Rough figures, taken from calculations and perturbed at random.

The highest transition state energy for dopant hopping for the ruthenium–vacancy pair moving on the titanium sublattice in rock-salt titanium nitride (remark: The lowest form has the vacancy as far from the guest as the definition allows, so they may repel, and be kept together only by the definition), according to approximate r²SCAN, is 2.8 eV.
Method: approximate r²SCAN+rVV10 with HSE06 band edges; property: ΔEv (bottom layer relative to the top layer); structure: MoO3 on WSe2 (remark: unreliable, as it has next to no gap; this method failed a lab check: barrier for holes); value: about 2.38 eV.
For reference, the approximate r²SCAN with HSE06 band edges n-type barrier height for Ru2Si/Si(001), with W segregated at the interface (remark: this method failed its lab check) is about 0.61 eV.
In the case of Be in place of Ge or Si at the interface of Ge on Si(001) (1.69×10¹⁴ per cm²), the solute energy difference (germanium interior minus silicon interior) from approximate HSE06 is about -1.42 eV.
The short answer is that the approximate HSE06 + SOC ΔEv (first layer relative to the second layer) for a GaP0.1875As0.8125/Ge heterostructure, strained to Ge (110) is -0.68 eV.
Applied to an Al0.375In0.625Sb/Al0.5625In0.4375Sb heterostructure, strained to In0.625Al0.375Sb (001), approximate HSE06 + SOC gives the ΔEv (first layer relative to the second layer) as about 0.18 eV.
For a complex of hafnium-site calcium and hafnium-site lutetium in monoclinic hafnium oxide (P21/c) (remark: the host may rearrange around Ca_Hf–Lu_Hf(+1); the host may rearrange around Ca_Hf(0)), the binding energy Eb for Ca_Hf[0] + Lu_Hf[1+] ⇌ (Ca_Hf–Lu_Hf)[1+] (isolated defects minus complex) expected from approximate HSE06 is 0.9 eV.
Modelling a Σ9(221) grain boundary in Co with B in hole 1 with approximate r²SCAN (VASP), one finds that the grain boundary segregation energy per defect is -1.35 eV.
Applied to interstitial sulfur (S_i) diffusion in bulk 2H-tungsten diselenide (neutral charge state), approximate r²SCAN gives the upper limit of the migration energy for three-dimensional diffusion as 3.60 eV.
Method: approximate dielectric-dependent hybrid + SOC; property: ΔEv (first layer relative to the second layer); structure: a β-AlGaO3/β-Ga1.75In0.25O3 heterostructure, strained to β-Ga2O3 (001) (remark: this method failed a lab check: barrier for holes); value: about -0.26 eV.
Approximate r²SCAN ε(4+/3+) − Ev for a complex of carbon-site oxygen and a vacant carbon site in 3C-silicon carbide: about -0.03 eV.
In the case of N on O's site next to Sn on Hf's site in monoclinic HfO2 (P21/c), the binding energy Eb for N_O[4+] + Sn_Hf[0] ⇌ (N_O–Sn_Hf)[4+] (isolated defects minus complex) from approximate r²SCAN is 0.1 eV.
Modelling As for Ge in the film (site 5, with 5 Ti, 1 Ge and 1 Si as neighbours) at a contact of amorphous Ti0.33(Si,Ge)0.67 on Si0.5Ge0.5, sample 2 with approximate r²SCAN (VASP, unrelaxed, cells: 4, k points: 2), one finds that the electron Schottky barrier shift ΔφBn is about -0.1 eV.
Approximate HSE06 | a complex of tin-site niobium and a vacant oxygen site in cassiterite (tin dioxide) | binding energy Eb for Fermi level at the conduction band minimum (isolated defects minus complex) | -0.21 eV
If you need the ΔEc (film relative to the substrate) for cubic SrS(100)/monoclinic As2Se3(010), approximate r²SCAN+rVV10 with HSE06 band edges gives 2.2 eV.
Q: What is the approximate HSE06 metastable ε(1+/0) − Ev for Al on C's site next to interstitial C in C (Fd-3m)? A: 1.27 eV.
